{"compound": "Y-Ni-Cu compound Y4Ni3Cu", "space_group": "Pmm2", "method": "ML-r2SCAN", "C11 [GPa]": 101}
{"compound": "Rb2PO3", "space_group": "C2/m", "method": "ML-r2SCAN", "C11 [GPa]": 54}
{"compound": "copper chloride CuCl2", "space_group": "C2/m", "method": "ML-r2SCAN+U+rVV10", "C11 [GPa]": 59}
{"compound": "SbTeO4", "space_group": "Cc", "method": "ML-r2SCAN", "C11 [GPa]": 113}
{"compound": "Tm-Ni-In compound TmNiIn", "space_group": "P-62m", "method": "ML-r2SCAN", "C11 [GPa]": 138}
{"compound": "Ba2Bi2O5", "space_group": "P21/c", "method": "ML-r2SCAN", "C11 [GPa]": 90}
{"compound": "Ca-Pd-Ba compound CaPd2Ba3", "space_group": "P6/mmm", "method": "ML-r2SCAN", "C11 [GPa]": 38}
{"compound": "La-Sc-Co compound La3ScCo2", "space_group": "P321", "method": "ML-r2SCAN", "C11 [GPa]": 56}
{"compound": "LiGe6N2H4SCl", "space_group": "Ima2", "method": "ML-r2SCAN+rVV10 and r2SCAN", "C11 [GPa]": 66}
{"compound": "La-Mg-Ga compound LaMg6Ga2", "space_group": "P4/mmm", "method": "ML-r2SCAN", "C11 [GPa]": 90}
{"compound": "MgSiSb2", "space_group": "I-42d", "method": "ML-r2SCAN", "C11 [GPa]": 67}
{"compound": "Ca5Y5Si4Ge4", "space_group": "P-3m1", "method": "ML-r2SCAN", "C11 [GPa]": 132}
{"compound": "Zr-Pd-Au compound ZrPd4Au4", "space_group": "P-62m", "method": "ML-r2SCAN", "C11 [GPa]": 237}
{"compound": "bismuth zirconium selenide BiZr4Se8", "space_group": "Pnma", "method": "ML-r2SCAN+rVV10", "C11 [GPa]": 85}
{"compound": "Ba2Ti2Zn3Bi2Pd3", "space_group": "P21/c", "method": "ML-r2SCAN", "C11 [GPa]": 94}
{"compound": "yttrium rhenium beryllium boride YReBeB3", "space_group": "Pbam", "method": "ML-r2SCAN", "C11 [GPa]": 436}
{"compound": "magnesium cadmium telluride Mg2CdTe3", "space_group": "P-1", "method": "ML-r2SCAN+rVV10 and r2SCAN", "C11 [GPa]": 51}
{"compound": "TlS24I3", "space_group": "R3m", "method": "ML-r2SCAN+rVV10", "C11 [GPa]": 17}
{"compound": "bismuth magnesium oxide Bi2MgO5", "space_group": "P2_1/c", "method": "ML-r2SCAN", "C11 [GPa]": 148}
{"compound": "Ba2Sr3Pd2", "space_group": "C2/m", "method": "ML-r2SCAN", "C11 [GPa]": 30}
{"compound": "LaCeSb2Te3Se3", "space_group": "P21/c", "method": "ML-r2SCAN+rVV10", "C11 [GPa]": 72}
{"compound": "Ti-Mo-Ir compound Ti3MoIr", "space_group": "I4mm", "method": "ML-r2SCAN", "C11 [GPa]": 298}
{"compound": "Bi4Se3S3", "space_group": "R3m", "method": "ML-r2SCAN+rVV10 and r2SCAN", "C11 [GPa]": 87}
{"compound": "Sr-Al-In compound SrAl2In4", "space_group": "I4/mmm", "method": "ML-r2SCAN", "C11 [GPa]": 67}
{"compound": "YNiRu2B", "space_group": "P4/mmm", "method": "ML-r2SCAN", "C11 [GPa]": 372}
{"compound": "Y-Cu-Zn-Al compound Y2CuZnAl6", "space_group": "P4mm", "method": "ML-r2SCAN", "C11 [GPa]": 145}
{"compound": "La-Au-Mn compound LaAu2Mn2", "space_group": "I4/mmm", "method": "ML-r2SCAN", "C11 [GPa]": 118}
{"compound": "ZrIr2Pd4Pt", "space_group": "P4/mmm", "method": "ML-r2SCAN", "C11 [GPa]": 334}
{"compound": "scandium ruthenium nitride ScRuN2", "space_group": "P4/nmm", "method": "ML-r2SCAN", "C11 [GPa]": 382}
{"compound": "Be9Cu2Se9S3", "space_group": "P-4m2", "method": "ML-r2SCAN+rVV10", "C11 [GPa]": 147}
{"compound": "zirconium palladium silicide ZrPdSi2", "space_group": "P4/mmm", "method": "ML-r2SCAN", "C11 [GPa]": 235}
{"compound": "Sc-Mg-Pd compound Sc2MgPd9", "space_group": "P4/mmm", "method": "ML-r2SCAN", "C11 [GPa]": 190}